ML-DFT (r2SCAN) gives BaMg2(BO3)2 (space group P-1) a conduction-band effective mass of 0.53 m_e.
ML-DFT-PBEsol predicts that CuNiZnZr (space group F-43m, #216) has an electrical resistivity at 300 K of 42.9 μΩ cm.
ML-DFT (r2SCAN) gives an amorphous SiO2–HfO2 dielectric stack incorporating a layer of Eu–Mo–O with cation fractions of 50% Eu and 50% Mo (remark: a learned potential made the glass; this method failed a lab check; the HfO2 is largely crystalline) a ΔVt of -0.309 V.
ML-r²SCAN+rVV10 gives PtTe2 monolayer/Cd(0001) an ideal work of separation (unrelaxed) of 0.57 J/m2.
ML-r²SCAN+rVV10 predicts that Sb(0001) on MgF2(100) (rutile structure) (remark: this method failed a lab check) has an interfacial work of separation of 0.19 J/m2.
ML-DFT (r2SCAN) predicts that an amorphous SiO2–HfO2 dielectric stack incorporating a layer of Al–Yb–O with cation fractions of 50% Al and 50% Yb (remark: a learned potential made the glass; this method failed a lab check; the HfO2 is largely crystalline) has a ΔVt of -0.084 V.
ML-DFT (r2SCAN) gives the RhPb2/InGaP2(001) contact an interface energy E_int of 0.52 J/m2.
ML-DFT (r2SCAN) predicts that a crystalline HfTaN2/amorphous HfSiO4 stack (remark: a learned potential made the glass) has a work of separation W_sep without relaxation of 0.79 J/m2.
ML-DFT (r2SCAN) predicts that BIr3Mg3Sb2 (space group P-62m, #189) has a heat of formation of -0.39 eV per atom.
an ML model of a dielectric-dependent hybrid + spin-orbit coupling gives a BaTi0.25Hf0.75O3/CaHfO3 heterostructure on K0.5Ag0.5NbO3(001) (remark: this method failed a lab check) a band offset CBM(CaHfO3) − CBM(BaHf0.75Ti0.25O3) of 2.05 eV.
ML-hybrid DFT (HSE06) gives a substitutional N impurity at the Te site in ordered CdTe0.75Se0.25 (space group P-43m, #215) (remark: further charges may be stable) an acceptor ionization energy (-/0) of 0.06 eV.
ML-DFT (r2SCAN) gives an amorphous SiO2–HfO2 dielectric stack incorporating a layer of Al–Ho–O with cation fractions of 50% Al and 50% Ho (remark: a learned potential made the glass; this method failed a lab check; the HfO2 is largely crystalline) a ΔVt of -0.152 V.